| Crystal | System | Functional | Remark | Result |
|---|---|---|---|---|
| silver | Ir at infinite dilution | ML-r²SCAN | - | ΔH_sol (elemental solute reference) 1.64 eV |
| amorphous Si58Ti35Mg7 oxynitride with 30% N | - | ML-r2SCAN+rVV10 | a learned potential made the glass | Young's modulus of elasticity 121 GPa |